# Surrogate-model predictions for real and hypothetical materials (not calculations)

* Sc2Se2O7 [C2/m, no. 12], at a temperature of 300 K: ML-r2SCAN meta-GGA heat-capacity-weighted phonon–phonon linewidth in per cent of frequency 3.26